# A fitted model's guesses for known or invented materials

- PtS2 monolayer in contact with V (110): ML-r2SCAN+rVV10 Wad (unrelaxed) 5.02 J m⁻²
- amorphous Al79Zr12Si5Lu4 oxide: ML-r2SCAN with HSE06's shift (remark: a learned potential made the glass; this method failed a lab check) estimated band gap energy by the Tauc method 5.69 eV
- monoclinic Ca2Pd6InB (#12): ML-r²SCAN heat of formation -0.59 eV atom⁻¹
- amorphous Se53La47 oxynitride with 27% N: ML-r²SCAN (remark: a learned potential made the glass) per-atom formation energy -2.13 eV atom⁻¹
- orthorhombic Sc5Ge4(111) surface (#62): ML-GGA-PBEsol surface energy γ 1.45 J m⁻²
- CrB-type MnB: ML-HSE estimated bandgap energy 0.00 eV
- NiPt2Sn4 (R-3m), (0001) surface: ML-r²SCAN ΔE_N* (r2SCAN) 1.73 eV
- tetragonal Fr3NaRa4Bi4Te4O24 (#111): ML-GGA-PBEsol shear modulus of elasticity 58 GPa
- tetragonal PbTiO3 (100)/cubic PbS (100) heterointerface: ML-r2SCAN+rVV10 with HSE06 band edges valence-band offset (film minus the substrate) -1.66 eV
- β-ZrNI(0001) surface, from the bulk band edges: ML-r2SCAN+rVV10 ionisation energy 5.21 eV
- orthorhombic CdIn2S4 (#63): ML-r²SCAN bulk modulus K 71 GPa
- AlSb/AlAs on Al0.5Ga0.5P(001): ML-HSE06 + SOC (remark: this method failed a lab check) valence-band offset (first layer minus the second layer) 1.33 eV